Values estimated by a neural network for possibly hypothetical materials:

When MgPSe₃(0001) on a Ta₃N₅(001) substrate is calculated with ML-r2SCAN+rVV10 with HSE06 band edges, the valence band offset (film relative to the substrate) is -1.8 eV. When Cu₂GeSe₃(010) on a CeO₂(111) substrate is calculated with ML-r2SCAN+rVV10 with HSE06 band edges, the valence band offset (film relative to the substrate) is 2.3 eV. We ran ML-r2SCAN+rVV10 with HSE06 band edges on P41212 SiO2(001) on I41/a BaAu2O4(112) and found that its valence band offset (film relative to the substrate) is -1.9 eV. When Ca₃Ti₂O₇(100) on a WS₂(0001) substrate is calculated with ML-r2SCAN+rVV10 with HSE06 band edges, the valence band offset (film relative to the substrate) is -0.3 eV. We ran ML-r2SCAN+rVV10 with HSE06 band edges on Cmc21 Ge2ON2(110) on I-42d ZnSiAs2(110) and found that its valence band offset (film relative to the substrate) is -2.4 eV. We ran ML-r2SCAN+rVV10 with HSE06 band edges on Fm-3m LaN(100) on P-3m1 CaMg2Sb2(10-11), fit 2 and found that its valence band offset (film relative to the substrate) is -0.8 eV. When P-3m1 La2O2S(01-11) on Pna21 ZnGeN2(100) is calculated with ML-r2SCAN+rVV10 with HSE06 band edges, the valence band offset (film relative to the substrate) is -0.4 eV. We ran ML-r2SCAN+rVV10 with HSE06 band edges on Ia-3 Sc2O3(100) on F-43m ScPtSb(110) and found that its valence band offset (film relative to the substrate) is -4.2 eV. When trigonal Si₃N₄(101̄0) on a Mg₂V₂O₇(001) substrate is calculated with ML-r2SCAN+rVV10 with HSE06 band edges, the valence band offset (film relative to the substrate) is 2.3 eV. When Sr₂Si(100) on a HfPdSn(110) substrate is calculated with ML-r2SCAN+rVV10 with HSE06 band edges, the valence band offset (film relative to the substrate) is -0.4 eV. We ran ML-r2SCAN+rVV10 with HSE06 band edges on Ag₂O(100) on a Sr₃Sb₄(110) [Fdd2] substrate and found that its valence band offset (film relative to the substrate) is -0.8 eV. When HoNiSb(100) on a Sb₂Se₃(100) substrate is calculated with ML-r2SCAN+rVV10 with HSE06 band edges (remark: 4f levels left out), the valence band offset (film relative to the substrate) is 0.9 eV. We ran ML-r2SCAN+rVV10 with HSE06 band edges on CaO₂H₂(0001) on a BaSnO₃(100) substrate and found that its valence band offset (film relative to the substrate) is -1.2 eV. When CdTe(100) on a GaSb(110) substrate is calculated with ML-r2SCAN+rVV10 with HSE06 band edges, the valence band offset (film relative to the substrate) is -0.8 eV. When Pnma SrHfO3(001) on P42/mnm SnO2(100) is calculated with ML-r2SCAN+rVV10 with HSE06 band edges, the valence band offset (film relative to the substrate) is -0.1 eV. We ran ML-r2SCAN+rVV10 with HSE06 band edges on ZnP₂(001) on a Mg₂Ge(111) substrate and found that its valence band offset (film relative to the substrate) is -1.1 eV. We ran ML-r2SCAN+rVV10 with HSE06 band edges on Fd-3m CoAl2O4(110) on Fm-3m HoN(100) (remark: 4f levels left out) and found that its valence band offset (film relative to the substrate) is -2.0 eV. We ran ML-r2SCAN+rVV10 with HSE06 band edges on AlGaN₂(010) [wurtzite (10-10)] on a RbSmSe₂(0001) substrate (remark: 4f levels left out) and found that its valence band offset (film relative to the substrate) is -3.4 eV. When WO₃(001) on a Rb₂TeCl₆(111) substrate is calculated with ML-r2SCAN+rVV10 with HSE06 band edges, the valence band offset (film relative to the substrate) is -1.7 eV. When RbI(100) on a Cu₃NbS₄(100) substrate is calculated with ML-r2SCAN+rVV10 with HSE06 band edges, the valence band offset (film relative to the substrate) is -0.8 eV. When Mg₂Sn(111) on a K₂MgH₄(001) substrate is calculated with ML-r2SCAN+rVV10 with HSE06 band edges, the valence band offset (film relative to the substrate) is 3.2 eV. When F-43m ZnS(110) on I41/amd ThSiO4(100) is calculated with ML-r2SCAN+rVV10 with HSE06 band edges, the valence band offset (film relative to the substrate) is 2.4 eV. When AlN(101̄0) on a CuAlS₂(110) substrate is calculated with ML-r2SCAN+rVV10 with HSE06 band edges, the valence band offset (film relative to the substrate) is -1.5 eV. When GdGaO₃(100) on a GeSe(001) substrate is calculated with ML-r2SCAN+rVV10 with HSE06 band edges (remark: 4f levels left out), the valence band offset (film relative to the substrate) is -3.1 eV. When BaO(100) on a La₂Si₂O₇(011) substrate is calculated with ML-r2SCAN+rVV10 with HSE06 band edges, the valence band offset (film relative to the substrate) is 1.5 eV. We ran ML-r2SCAN+rVV10 with HSE06 band edges on BiOI(001) on a CuGaS₂(101) substrate and found that its valence band offset (film relative to the substrate) is -1.4 eV. When rhombohedral BaTiO₃(112̄0) on a cubic ZrO₂(111) substrate is calculated with ML-r2SCAN+rVV10 with HSE06 band edges, the valence band offset (film relative to the substrate) is -0.3 eV. When AlTaO₄(010) on a cubic ZnS(111)A substrate is calculated with ML-r2SCAN+rVV10 with HSE06 band edges, the valence band offset (film relative to the substrate) is -1.9 eV. When CaF₂(110) on a rhombohedral Ga₂O₃(011̄2) substrate is calculated with ML-r2SCAN+rVV10 with HSE06 band edges, the valence band offset (film relative to the substrate) is -2.3 eV. When InP(110) on a KTbS₂(101̄4) substrate is calculated with ML-r2SCAN+rVV10 with HSE06 band edges (remark: 4f levels left out), the valence band offset (film relative to the substrate) is 1.0 eV. When Sc₂Te₃(001) on a ZnO(112̄0) substrate is calculated with ML-r2SCAN+rVV10 with HSE06 band edges, the valence band offset (film relative to the substrate) is 2.5 eV. We ran ML-r2SCAN+rVV10 with HSE06 band edges on hexagonal GaN(112̄0) on a PdS₂(001) substrate and found that its valence band offset (film relative to the substrate) is -0.9 eV.